Machine-learning estimates, not calculations

Crystal  Functional  Remark  Work of separation [J/m²]
Ca (111) bonded to Ti2N (111)  ML-r2SCAN+rVV10  this method has passed no lab check, and failed one on pairs that react  1.66
Zr (0001) bonded to Si-terminated V3Si (111)  ML-r2SCAN+rVV10  this method has passed no lab check, and failed one on pairs that react  4
V6Si5 (110) [Ibam] on LiTaO3 (11-20) [R3c]  ML-r2SCAN+rVV10  this method failed a lab check: work of separation  1.78
Cs2S (100) [Pnma] on TiO2 (112) [I4_1/amd]  ML-r2SCAN+rVV10  -  0.44
InGaSb2 (100) [P-4m2] [zincblende (110)] on KErTe2 (10-14) [R-3m]  ML-r2SCAN+rVV10  -  0.48
NiS (02-21) [R3m] on Ag2O (110) [Pn-3m]  ML-r2SCAN+rVV10  this method failed a lab check: work of separation  1.34
BaSe3 (100) [P-42_1m] on LaCuO2 (01-12) [R-3m]  ML-r2SCAN+rVV10  -  0.52
Au (110) [Fm-3m] on Ag2F (10-10) [P-3m1]  ML-r2SCAN+rVV10  -  1.66
ZnAl2Se4 (100) [I-4] on AgCl (100) [Fm-3m]  ML-r2SCAN+rVV10  -  0.32
TiSi (001) [Pnma] on CoSi (100) [P2_13]  ML-r2SCAN+rVV10  -  2.88
YIr2 (110) [Fd-3m] on Ti3B4 (001) [Immm]  ML-r2SCAN+rVV10  -  4.34
Ca (111) [Fm-3m] on Nb (100) [Im-3m]  ML-r2SCAN+rVV10  -  1.88
P63/mmc MoTe2(0001) on P-3m1 La2O3(0001)  ML-r2SCAN+rVV10  -  0.32
PtSn (10-10) [P6_3/mmc] on TiGa3 (101) [I4/mmm]  ML-r2SCAN+rVV10  -  2.02
CoSi2 (111) [Fm-3m] on TiSb2 (110) [I4/mcm]  ML-r2SCAN+rVV10  -  2.03
BeO (10-10) [P6_3mc] on AlNbO4 (20-1) [C2/m]  ML-r2SCAN+rVV10  -  0.56